* Ba3H5Br (Cmcm): ML-r²SCAN non-SOC r2SCAN band gap 2.91 eV
* CdSiN2 (I-42d): ML-r²SCAN non-SOC r2SCAN band gap 2.15 eV